Approximate values from a learned model for real and hypothetical materials:

compound & symmetry & theory & states at Fermi level [per eV per atom] \\
\hline
Ca₂MgZn₇ & P4̄m2 & ML-r²SCAN & 0.472 \\